Estimates for ideal, clean interfaces

orthorhombic SnS(100) on cubic VFeSb(110)
functional: ML-predicted r²SCAN+rVV10
work of separation: 1.3 J/m²